Neural-network predictions for known or invented materials.

| crystal | space group | functional | result |
|---|---|---|---|
| (100)-oriented Zr11Sc6U3V22C36 surface | C2/m, No. 12 | an ML model of the study of adsorption in HSE06 (starting from r2SCAN's structures) | HSE06-calculated nitrogen adsorption energy ΔE_N -2.3 eV |
| amorphous 51SiO2-49MgO (mol%) | - | an ML model of a learned potential | density ρ 2.6 g/cm³ |